Estimates, from a fitted model

Columns: ML-estimated E_g [eV]; ML-estimated bulk modulus [GPa]; ML-estimated enthalpy of formation [eV atom⁻¹]; ML-estimated Debye temperature θ_D [kelvins]; ML-estimated shear modulus [GPa]
Cs0.97Rb0.03Lu2Cu3Se5: 1.70 45.4 -1.25 201 24.5
Sb2.34As0.66S2: 1.04 36.7 -0.22 217 19.7
Ag2ZnGeS4: 2.54 62 -0.49 254 20.4
N2OP: 4.86 33.6 -0.75 428 24.7
K3Sb0.97P0.03: 1.06 13.8 -0.48 176 6.6
CsGeBr0.6I2.4: 1.78 13.9 -1.02 128 7.4
Cu6Mo4O28Si3Zr2: 2.53 76 -2.12 402 36.3
Cs3Ta2Ag3O8: 3.20 39.6 -1.96 172 14.8
Ge0.1Zn0.9Se0.9S0.1: 2.34 61 -0.81 272 27.1
Eu2Ge2MnSSe6: 2.02 40.0 -1.13 200 18.1
Pt0.1Pd0.9O2: 0.76 168 -0.42 430 71
Ba2Ge0.8Si0.2: 0.55 24.6 -0.52 156 11.7
P4/mmm Rb2PdCl4: 1.96 13.5 -1.65 162 7.4
BeO4Sb2: 3.24 40.7 -1.91 279 21.2
Na2SnO2: 2.66 32.5 -1.60 309 21.3
Rb2Zn0.9Cd0.1Ge3Te8 (No. 19): 1.10 16.2 -0.45 142 9.0
AgScSe2 (No. 194): 1.36 60 -1.25 214 23.3
LiNb3Bi3.95Gd0.05O12: 3.13 87 -2.13 326 45.2
Bi1.11Sb0.89O2.73Te0.27: 2.02 43.9 -1.26 224 25.6
MnTeO3: 3.51 58 -1.54 305 28.6
BrCrI9Sb3Se: 1.32 14.9 -0.39 123 7.9
RbMgAlCdSe4: 2.82 31.3 -1.21 196 13.8
BiTe2: 0.16 34.0 -0.11 156 16.8
CsIn0.2W1.8O6: 3.41 66 -2.26 269 34.0